Rough figures, taken from calculations and perturbed at random

We ran approximate HSE06 on the Nb_Hf-Si_Hf complex in monoclinic HfO2 and found that its ε(+1/0) − E_V is 3.93 eV.